These calculated values have been blurred a little, so none is exact.

Here the migration barrier (in all three dimensions) for migration of the chlorine interstitial in bixbyite scandium oxide (1- charge state) (remark: In r2SCAN a form with the displaced host atom further from the guest, or the host further rearranged, lies up to 0.6 eV below the lowest compact form) is given by approximate DFT (r2SCAN) as 1.70 eV.
Density functional theory with approximate hybrid DFT (HSE06) puts the binding energy (positive if they attract) (between neutral defects) for the B$_\text{C}$–Ge$_\text{Si}$ center in 4H-silicon carbide at -0.4 eV.
The approximate r²SCAN (Ansatz, relaxing) value of the segregation energy per defect for a Σ3 (111) twin boundary in copper with boron replacing the host atom at the crowded site is about -0.56 eV.
The approximate DFT (r2SCAN) value of the segregation energy (from the interior of Si0.5Ge0.5) for Cu as an interstitial at the interface of Si0.5Ge0.5 on Si(111) (0.65×10¹⁴ per cm²) (remark: another sort of site lies lower; the alloy is an ordered stand-in) is -0.2 eV.
For the Be$_\text{Ga}$–Vac$_\text{Ga}$ center in GaAs (gallium arsenide) (remark: Be_Ga–v_Ga can rearrange into a lower defect), the transition level above valence band (-1/-2) at the approximate DFT (r2SCAN) level of theory is about 0.51 eV.
The short answer is that the approximate hybrid DFT (HSE06) binding energy (positive if they attract) (between neutral defects) for the Mg$_\text{In}$–N$_\text{O}$ center in bixbyite indium oxide (Ia-3, no. 206) is about 1.3 eV.
We report the approximate hybrid DFT (HSE06) binding energy (positive if they attract) (C_Si(0) + Li_i(+1) → C_Si–Li_i(+1)) for the C$_\text{Si}$–Li$_\text{i}$ center in Si (silicon) as -0.29 eV.
The predicted migration barrier (in all three dimensions) for migration of the potassium interstitial in Ge (germanium) (1+ charge state), using approximate DFT (r2SCAN), is about 1.17 eV.
Density functional theory with approximate hybrid DFT (HSE06) puts the binding energy (positive if they attract) (between neutral defects) for the O$_\text{C}$–Vac$_\text{C}$ center in 3C-silicon carbide (F-43m, no. 216) at 2.0 eV.
